Ti3Ca4CsSbO13(11-20) surface (R-3c, no. 167) | ML-r²SCAN+rVV10 | ionization potential (IP) 5.08 eV
GaYO3(121) surface (Pnma, no. 62) | ML-DFT-r2SCAN | ionization potential (IP) 6.67 eV
Bi4Ga2S9 (P-3c1), (0001) surface | ML-r²SCAN+rVV10 | ionization potential (IP) 4.70 eV
Bi4P2Se3 (P-3m1), (0001) surface | ML-r²SCAN+D4 | ionization potential (IP) 5.93 eV
TaKTe2(10-10) surface (P-6m2, no. 187) | ML-r²SCAN+rVV10 | ionization potential (IP) 3.36 eV
TiCa2Se4(010) surface (P1, no. 1) | ML-r²SCAN+rVV10 | ionization potential (IP) 5.61 eV
Ni2Li3PO6(101) surface (Cmcm, no. 63) | ML-DFT-r2SCAN | ionization potential (IP) 4.51 eV
Rb2Si4O9(11-21) surface (P-62m, no. 189) | ML-r²SCAN+rVV10 | ionization potential (IP) 5.49 eV
Ca3Pd2O6 (C2/c), (001) surface | ML-DFT-r2SCAN | ionization potential (IP) 4.43 eV
thortveitite-type indium disilicate(110) surface | ML-r²SCAN+rVV10 | ionization potential (IP) 7.66 eV
AlRb3As2(51-1) surface (C2/c, no. 15) | ML-DFT-r2SCAN | ionization potential (IP) 2.23 eV
Fr2(O2)F2 (C2/m), (20-3) surface | ML-DFT-r2SCAN | ionization potential (IP) 4.06 eV
TlCs3I4(0001) surface (R-3m, no. 166) | ML-r²SCAN+rVV10 | ionization potential (IP) 5.42 eV
ordered Hg0.2Cd0.8F2(10-10) surface (R-3m, no. 166) | ML-DFT-r2SCAN | ionization potential (IP) 8.09 eV
TmAgV2O8 (P2/c), (100) surface | ML-DFT-r2SCAN (remark: 4f levels left out) | ionization potential (IP) 7.60 eV
Ga3Si2C2N3(11-20) surface (R3m, no. 160) | ML-DFT-r2SCAN | ionization potential (IP) 5.22 eV